These calculated values have been blurred a little, so none is exact.

The predicted valence band offset of Zn0.0625Cd0.9375S with respect to Hg0.125Zn0.625Mg0.25Se for ZnxCd1−xS (x = 0.0625)/Hg0.125Zn0.625Mg0.25Se, strained to CdS (001), using approximate HSE06 + spin-orbit coupling, is about -0.34 eV.
For AlAs0.25Sb0.75/GaAs0.1875Sb0.8125 on GaSb(001), the valence band offset of AlAs0.25Sb0.75 with respect to GaAs0.1875Sb0.8125 at the approximate HSE06 + spin-orbit coupling level of theory is about -0.44 eV.
For AlxGa1−xN (x = 0.875)/AlN, strained to Al0.8125Ga0.1875N (10−10) (remark: this method failed a lab check: barrier for holes), the approximate HSE06 + spin-orbit coupling valence band offset of Al0.875Ga0.125N with respect to AlN is -0.10 eV.
The approximate HSE06 + spin-orbit coupling data give the valence band offset of In0.375Al0.5625Ga0.0625N with respect to In0.375Al0.1875Ga0.4375N for In0.375Al0.5625Ga0.0625N/In0.375Al0.1875Ga0.4375N on ZnO(0001) (remark: this method failed a lab check: barrier for holes) as about -0.1 eV.
Property: valence band offset of In0.5625Al0.4375As with respect to In0.6875Ga0.3125P; system: InxAl1−xAs (x = 0.5625)/InxGa1−xP (x = 0.6875), strained to In0.6875Ga0.3125P (001); approximate HSE06 + spin-orbit coupling value: 0.4 eV.
System: GaN/AlxGa1−xN (x = 0.5), strained to GaN (10−10) (remark: this method failed a lab check: barrier for holes); functional: approximate HSE06 + spin-orbit coupling; valence band offset of GaN with respect to Al0.5Ga0.5N: 0.30 eV.
